Estimated by a model fitted to DFT

We ran ML-DFT (r2SCAN) on interstitial iron (Fe_i) diffusion in 3C-silicon carbide in #216 (q=+1) and found that its migration barrier is 2.5 eV.
We ran ML-predicted hybrid DFT (HSE06) on B migration by the interstitial mechanism in HfO2 in P21/c (monoclinic, charge +1) and found that its migration barrier is 1.32 eV.